Estimated by a model fitted to DFT

We ran estimated r2SCAN+rVV10 on hexagonal Ru (10-11) on top of hexagonal close-packed Lu (10-11) and found that its work of interfacial separation is 4.48 J m-2.
We ran estimated r2SCAN+rVV10 on I-42d AgInSe2(103) on P63/mmc LiO(0001) and found that its work of interfacial separation is 0.5 J m-2.
When Cd (0001) on MoO2 (−101) (tugarinovite structure) is calculated with estimated r2SCAN+rVV10 (remark: this method has passed no lab check, and failed one on pairs that react), the work of separation (WoS) is 0.63 J m-2.
We ran estimated r2SCAN+rVV10 on tetragonal Zr3Te (101) on top of cubic ScAl3 (110) and found that its work of interfacial separation is 2.22 J m-2.
We ran estimated r2SCAN+rVV10 on B1 LiF (100) on top of orthorhombic CaZrO3 (100) and found that its work of interfacial separation is 0.61 J m-2.
We ran estimated r2SCAN+rVV10 on orthorhombic ZnGeN2 (010) on top of spinel MgSc2S4 (100) and found that its work of interfacial separation is 1.36 J m-2.
When AlB2-type ThNi2 (0001) on top of monoclinic CuAl (11-2) is calculated with estimated r2SCAN+rVV10, the work of interfacial separation is 4.08 J m-2.
We ran estimated r2SCAN+rVV10 on oP10-CrB4 (101) on top of TiSi2 (010) [Cmcm] and found that its work of interfacial separation is 3.33 J m-2.